LaP3O9·3H2O (P-6) by ML-r2SCAN meta-GGA -> ε_inf 2.50
Pb4Fe2S4I5 (I4/m) by ML-HSE06 hybrid DFT -> ε_inf 7.21
Ca2LaVO6 (Cmc21) by ML-r2SCAN meta-GGA -> ε_inf 3.61
SrCa4S5 (I4/mmm) by ML-r²SCAN and r²SCAN+rVV10 -> ε_inf 4.52
Al8SnGe3Te4 (P21) by ML-HSEsol -> ε_inf 9.9
ScCrO4F (C2/m) by ML-HSE06 hybrid DFT -> ε_inf 3.39
Ba3In2WO9 (P-3m1) by ML-r²SCAN+U and HSE06 -> ε_inf 4.26
La2W3O12 (P-421m) by ML-r²SCAN0 -> ε_inf 2.72
Mn2Co(PO4)2 (P21/c) by ML-HSE06, on the structure from r²SCAN+U -> ε_inf 2.92
K4Ca3Si2O9 (I41/amd) by ML-r2SCAN meta-GGA -> high-frequency dielectric constant ε_∞ (r2SCAN) 2.81
SrSnSiO5 (C2/c) by ML-r2SCAN meta-GGA -> high-frequency dielectric constant ε_∞ (r2SCAN) 3.23
Tl2Ni3SnS6 (P-3m1) by ML-r2SCAN meta-GGA -> ε_inf 10.9
LuScAg8F14 (C2) by ML-HSE06 hybrid DFT -> ε_inf 2.79
Ba4TiO6 (R-3c) by ML-HSE06 hybrid DFT -> ε_inf 4.07
Li10ZrGa3F21 (Cm) by ML-HSE06 hybrid DFT -> ε_inf 2.14
HgZn4O5 (Cmc21) by ML-r2SCAN meta-GGA -> ε_inf 5.76